Estimates, from a fitted model

Columns: ML-estimated Debye temperature [K]; ML-estimated thermal conductivity [W m⁻¹ K⁻¹]; ML-estimated Young modulus [GPa]; ML-estimated bulk modulus [GPa]
La-Ni-Al compound La2Ni2Al | 236, 11.2, 70, 63
CsMo2As2 (cesium molybdenum arsenide) | 212, 6.0, 62, 41
MnZnSb2Pd2 | 224, 15.3, 80, 90
Mn3Si2S6 | 287, 2.93, 61, 43
Eu5Cd2Nb5O (europium cadmium niobium oxide) [Cmcm] | 211, 1.90, 80, 68
YbGePd2 | 193, 12.5, 84, 130
TbAg3S3 | 203, 0.498, 54, 62
BaCu2P2 | 307, 14.7, 95, 65